Surrogate-model predictions

Task: estimate the ML-predicted HSE06 result for one Be atom in an interstitial position with Ca substituting for Al as its nearest neighbour in α-Al2O3.
Answer: binding energy evaluated at mid-gap 1.24 eV

Task: estimate the ML-HSE06 result for a nearest-neighbor pair of a carbon interstitial and a V_Zn vacancy in ZnTe (F-43m).
Answer: binding energy (positive if they attract) (v_Zn(0) + C_i(+1) → v_Zn–C_i(+1)) 1.98 eV